Surrogate-model predictions

| Formula | Functional | Remark | Work of separation [J m⁻²] |
|---|---|---|---|
| Zn(0001) bonded to Pd-terminated delafossite-structured PdCoO2(0001) | ML-predicted r²SCAN+rVV10 | this method has passed no lab check, and failed one on pairs that react | 3.73 |
| Cmcm TiSi2(010) grown on I4/mmm Sr3Ti2O7(001) | ML-predicted r²SCAN+rVV10 | this method failed a lab check: work of separation | 1.24 |
| P63/mmc NbSe2(0001) grown on Pnma PdGe(011) | ML-predicted r²SCAN+rVV10 | - | 0.97 |
| I4/mmm TiAl3(112) grown on Pm-3m LaZn(110) | ML-predicted r²SCAN+rVV10 | - | 2.28 |
| CuPd(110) bonded to wolframite-structured MgWO4(−111) | ML-predicted r²SCAN+rVV10 | this method failed a lab check: a work of adhesion's change between two substrates | 0.92 |
| I4/mcm Ta2Ni(101) on Imma MgB7(010) | ML-predicted r²SCAN+rVV10 | this method failed a lab check: work of separation | 4.45 |
| AgMg(110) on BeO(10−10) (wurtzite structure) | ML-predicted r²SCAN+rVV10 | this method failed a lab check: a work of adhesion's change between two substrates | 0.95 |
| Tl(0001) on LaInO3(001) (orthorhombic perovskite structure) | ML-predicted r²SCAN+rVV10 | this method failed a lab check: a work of adhesion's change between two substrates | 0.7 |